Estimated by a model fitted to DFT

Task: estimate the ML-predicted HSE06 result for the Ge–C complex (Ge_Al–C_i) in α-Al2O3.
Answer: E_bind for Ge_Al• + C_i′′ ⇌ (Ge_Al–C_i)′ (> 0 is attractive) 2.04 eV